Machine-learning estimates for known or invented materials

* VCoSi/3C-SiC(100) interface: ML-r²SCAN with HSE06 band edges (remark: this method failed a lab check) electron barrier 0.40 eV
* Be4B on 4H-SiC(0001): ML-r²SCAN with HSE06 band edges (remark: this method failed a lab check) electron barrier 0.93 eV
* WRh₃/Si(100) interface, with segregated P: ML-r²SCAN with HSE06 band edges (remark: this method failed a lab check) electron barrier 0.56 eV
* ZrC/3C-SiC(110) interface: ML-r²SCAN with HSE06 band edges (remark: this method failed a lab check) electron barrier 0.47 eV
* Hf₂Pd/4H-SiC(0001) interface: ML-r²SCAN with HSE06 band edges (remark: this method failed a lab check) electron barrier 1.09 eV
* Zr5Si3 on 3C-SiC(001): ML-r²SCAN with HSE06 band edges (remark: this method failed a lab check) electron barrier 0.42 eV
* Zr₃Ir/BeTe(001) interface: ML-r²SCAN with HSE06 band edges (remark: this method failed a lab check) electron barrier 1.62 eV
* V₃Sn/Si(110) interface, with segregated Sr: ML-r²SCAN with HSE06 band edges (remark: this method failed a lab check) electron barrier 0.25 eV
* IrGa on Cd2SeTe(001): ML-r²SCAN with HSE06 band edges (remark: this method failed a lab check) electron barrier 0.07 eV
* EuSi2 on Si(111), with segregated Te: ML-r²SCAN with HSE06 band edges (remark: this method failed a lab check) electron barrier 0.43 eV
* VRh/AlN(10-10) interface: ML-r²SCAN with HSE06 band edges (remark: this method failed a lab check) electron barrier 2.74 eV
* TiZn2 on Si(111): ML-r²SCAN with HSE06 band edges (remark: this method failed a lab check) electron barrier 0.35 eV
* TaIr/c-BN(110) interface: ML-r²SCAN with HSE06 band edges (remark: this method failed a lab check) electron barrier 3.09 eV
* TiH2 on Ge(111): ML-r²SCAN with HSE06 band edges (remark: this method failed a lab check) electron barrier 0.53 eV
* PdCu on diamond(110): ML-r²SCAN with HSE06 band edges (remark: this method failed a lab check) electron barrier 4.00 eV
* TiNi₃/Si(110) interface, with segregated Te: ML-r²SCAN with HSE06 band edges (remark: this method failed a lab check) electron barrier 0.31 eV
* MgAg/InAs(100) interface: ML-r²SCAN with HSE06 band edges (remark: this method failed a lab check) electron barrier -0.56 eV
* CuAl on Si(111), with segregated Sb: ML-r²SCAN with HSE06 band edges (remark: this method failed a lab check) electron barrier 0.37 eV
* Rh₂Si/diamond(100) interface: ML-r²SCAN with HSE06 band edges (remark: this method failed a lab check) electron barrier 4.57 eV
* Ni4B3 on BAs(001): ML-r²SCAN with HSE06 band edges (remark: this method failed a lab check) electron barrier 1.32 eV
* WIr/CdSe(0001) interface: ML-r²SCAN with HSE06 band edges (remark: this method failed a lab check) electron barrier -0.36 eV
* Pd₂Si/c-BN(001) interface: ML-r²SCAN with HSE06 band edges (remark: this method failed a lab check) electron barrier 3.27 eV
* Pt2Si on GaN(000-1): ML-r²SCAN with HSE06 band edges (remark: this method failed a lab check) electron barrier 1.02 eV
* TiRe/GaN(10-10) interface: ML-r²SCAN with HSE06 band edges (remark: this method failed a lab check) electron barrier 0.65 eV
* Mo2N on ZnO(0001): ML-r²SCAN with HSE06 band edges (remark: this method failed a lab check) electron barrier -0.24 eV
* Er₃Si₅/CdTe(001) interface: ML-r²SCAN with HSE06 band edges (remark: this method failed a lab check; 4f levels left out) electron barrier 0.18 eV
* YS/Si(100) interface: ML-r²SCAN with HSE06 band edges (remark: this method failed a lab check) electron barrier 0.51 eV
* NiGe/AlN(000-1) interface: ML-r²SCAN with HSE06 band edges (remark: this method failed a lab check) electron barrier 2.68 eV
* YGe/Ga₂AsP(001) interface: ML-r²SCAN with HSE06 band edges (remark: this method failed a lab check) electron barrier 0.82 eV
* Y₂Au/InGaAs₂(001) interface: ML-r²SCAN with HSE06 band edges (remark: this method failed a lab check) electron barrier -0.41 eV
* HfRu/CdZnTe₂(001) interface: ML-r²SCAN with HSE06 band edges (remark: this method failed a lab check) electron barrier 0.73 eV
* Fe3Si on Si(001), with segregated Y: ML-r²SCAN with HSE06 band edges (remark: this method failed a lab check) electron barrier 0.33 eV